{"compound": "(011) MgMoO6Pt surface", "space_group": "P21/m", "method": "ML-DFT (r2SCAN)", "specific surface energy [J/m2]": 0.89}
{"compound": "(010) Hf2La3N3O4 surface", "space_group": "Imm2", "method": "ML-DFT (r2SCAN)", "specific surface energy [J/m2]": 1.21}
{"compound": "CaSn2N2", "space_group": "P-3m1", "method": "ML-G0W0 with spin-orbit coupling", "predicted bandgap energy [eV]": 1.77}
{"compound": "BeCdGe2P4", "space_group": "I-4", "system": "(110) surface, from the bulk band edges", "method": "ML-hybrid DFT (HSE06)", "ionisation energy [eV]": 5.57}
{"compound": "glassy Zn–Ga–Sn–O (29.3 at.% Zn, 8 at.% Ga, 7.1 at.% Sn and 55.6 at.% O)", "method": "ML-r2SCAN+rVV10", "remark": "a learned potential made the glass", "mass density ρm [g/cm3]": 5.76}
{"compound": "Sc", "space_group": "P63/mmc", "system": "dilute Sn solute", "method": "ML-DFT (r2SCAN)", "ΔH_sol (elemental solute reference) [eV]": -1.77}
{"compound": "Pt", "space_group": "Fm-3m", "system": "dilute Si impurity", "method": "ML-DFT (r2SCAN)", "ΔH_sol (elemental solute reference) [eV]": -1.40}
{"compound": "CuLa3Se7Sn", "space_group": "P63", "system": "Cr incorporated on the Sn sublattice (Cr_Sn)", "method": "ML-r2SCAN+rVV10 with HSE06 band edges", "remark": "further charges may be stable", "(0/-) acceptor level above the valence band [eV]": 0.81}
{"compound": "Cs2HTeI", "space_group": "C2/m", "method": "ML-r2SCAN+rVV10", "G-modulus [GPa]": 4.42}
{"compound": "GeHf3Ir2Zr2", "space_group": "P-62m", "method": "ML-DFT (r2SCAN)", "plasma frequency ωp [eV]": 3.38}
{"compound": "Pt3Sn(111) on lithium gallate (100)", "method": "ML-r2SCAN+rVV10", "remark": "this method failed a lab check", "interfacial work of separation [J/m2]": 1.85}
{"compound": "AuSi2Sr2", "space_group": "C2/m", "method": "ML-DFT (r2SCAN)", "predicted bandgap energy [eV]": 0.00}
{"compound": "two-layer AgSbO2 slab", "method": "ML-r2SCAN+rVV10", "remark": "this method failed a lab check", "work of adhesion [J/m2]": 0.411}
{"compound": "yttrium oxyfluoride (0001)/barium triselenide (100) heterostructure", "method": "ML-r2SCAN+rVV10 with HSE06 band edges", "valence band offset Ev(YOF) − Ev(BaSe3) [eV]": -2.11}
{"compound": "Ag4Au3Ba3La2NdZn2", "space_group": "P-1", "method": "ML-DFT (r2SCAN)", "remark": "4f levels left out", "predicted bandgap energy [eV]": 0.00}
{"compound": "strontium peroxide (001)/iron diarsenide (101) heterostructure", "method": "ML-r2SCAN+rVV10 with HSE06 band edges", "valence band offset Ev(SrO2) − Ev(FeAs2) [eV]": -1.00}
{"compound": "NaSbO3/NaTaO3 on LaAlO3(001)", "method": "an ML model of a dielectric-dependent hybrid + SOC", "remark": "this method failed a lab check", "valence band offset Ev(NaSbO3) − Ev(NaTaO3) [eV]": -0.55}
{"compound": "In2Nb2S6Ta", "space_group": "P21", "method": "ML-r2SCAN+rVV10", "bulk modulus B0 [GPa]": 44.9}
{"compound": "(100) Ge2MoO7 surface", "space_group": "C2", "method": "ML-DFT (r2SCAN)", "specific surface energy [J/m2]": 0.65}
{"compound": "(211) Al3BN4 surface", "space_group": "I-42m", "system": "from the bulk band edges", "method": "ML-DFT (r2SCAN)", "ionisation energy [eV]": 6.17}
{"compound": "LiHgPSe4", "space_group": "I-4", "method": "ML-r2SCAN+rVV10", "bulk modulus B0 [GPa]": 27.3}
{"compound": "Ge3Pt4Sb2Te3", "space_group": "R3", "method": "ML-hybrid DFT (HSE06)", "predicted bandgap energy [eV]": 0.33}
{"compound": "amorphous Zr0.8Y0.2O1.16N0.5 on monolayer WS2", "method": "ML-r2SCAN with hybrid band edges", "remark": "a learned potential made the glass; this method failed a lab check", "conduction band offset Ec(Zr0.8Y0.2O1.16N0.5) − Ec(WS2) [eV]": 1.65}